formula & functional & interfacial distance [Å] \\
\hline
Cu(001)/Nb-terminated Nb$_{2}$AlC(0001) (211 MAX structure) & ML-r2SCAN+rVV10 & 2.17 \\
Ca(111) on Sr-ended SrZrO3(101) (orthorhombic perovskite structure) & ML-r2SCAN+rVV10 & 2.56 \\
NiAl(110)/W$_{2}$C(111) (ζ-Fe2N structure) & ML-r2SCAN+rVV10 & 1.67 \\
Pd(001)/B-terminated YB$_{2}$(0001) (aluminium diboride structure) & ML-r2SCAN+rVV10 & 1.74 \\
Mg(0001)/Nb$_{2}$O$_{5}$(110) (B-type pentoxide structure) & ML-r2SCAN+rVV10 & 1.29 \\
Ca(111)/Ga$_{2}$O$_{3}$(010) (β-gallia structure) & ML-r2SCAN+rVV10 & 1.17 \\
Li(110)/LaGaO$_{3}$(120) (orthorhombic perovskite structure) & ML-r2SCAN+rVV10 & 0.92 \\
Bi(0001)/SiO$_{2}$(110) (rutile structure) & ML-r2SCAN+rVV10 & 2.56 \\
TiN(001)/ZrO$_{2}$(110) (polar orthorhombic hafnia structure) & ML-r2SCAN+rVV10 & 2.03 \\
Rh(001)/TiSi$_{2}$(001) (C49 structure) & ML-r2SCAN+rVV10 & 1.54 \\
Y(0001)/Li-terminated LiAlO$_{2}$(101) (γ-LiAlO2 structure) & ML-r2SCAN+rVV10 & 1.66 \\
Hf(0001)/Si-terminated Ti$_{3}$SiC$_{2}$(0001) (312 MAX structure) & ML-r2SCAN+rVV10 & 2.01 \\